A fitted model's guesses for possibly hypothetical materials.

We ran ML-r2SCAN+rVV10 on a two-layer NbOCl₂ slab (remark: this method failed a lab check) and found that its work of adhesion is 0.218 J/m^2.

When B5 In1 Nb2 Ni3 W5 Y2 (space group R3m, #160) is calculated with ML-r2SCAN, the plasma frequency ωp is 2.19 eV.